Compound & Space group & Functional & Shear modulus [GPa] \\
\hline
Sr2IrAgC & P1 & ML-r²SCAN & 27.3 \\
K6BaLa2Cr6O25 & Amm2 & ML-r²SCAN & 16.3 \\
Y7In9O24 & R-3 & ML-LDA & 60 \\
Ba2ZnGe2 & C2/m & ML-r²SCAN & 25.4 \\
Sr4NiP & P4/mmm & ML-r²SCAN & 15.3 \\
KMn4(PO4)3 & Pnma & ML-r2SCAN+U & 39.0 \\
Zr3TiSn6B2 & Pnma & ML-r²SCAN & 63 \\
LaMg3 & Pm-3m & ML-r²SCAN & 24.0 \\
DyRu6GaGe5 & P-6m2 & ML-r²SCAN & 90 \\
Ce3Au3Sb4 & I-43d & ML-r2SCAN+rVV10 & 44.0 \\
La3CuAu3 & Imm2 & ML-r²SCAN & 13.8 \\
Ti12Zn2Ir15Pt3Rh14 & P4mm & ML-r²SCAN & 132 \\